Surrogate-model predictions

| crystal | functional | remark | work of separation [J/m²] |
|---|---|---|---|
| P63/mmc Hf(0001) on P63/mmc PtSb(10-10) | ML-r2SCAN+rVV10 | - | 3.27 |
| Pm-3m TmTl(100) on R-3m Y2C(0001) | ML-r2SCAN+rVV10 | - | 2.34 |
| cubic ErMg(111)/tetragonal MoSi2(001) junction | ML-r2SCAN+rVV10 | - | 3.33 |
| rhombohedral Mo3Te4(11-20)/rhombohedral InSe(0001) junction | ML-r2SCAN+rVV10 | this method failed a lab check: work of separation | 0.19 |
| cubic TiRu(110)/orthorhombic BaAg2(011) junction | ML-r2SCAN+rVV10 | - | 1.99 |
| Pm-3m ZrRh3(110) on R-3m NaInSe2(10-14) | ML-r2SCAN+rVV10 | this method failed a lab check: work of separation | 1.97 |
| I-42d CuAlS2(101) on P21/m HfSe3(001) | ML-r2SCAN+rVV10 | - | 0.28 |
| cubic SrHg(110)/orthorhombic CrB(010) junction | ML-r2SCAN+rVV10 | - | 2.05 |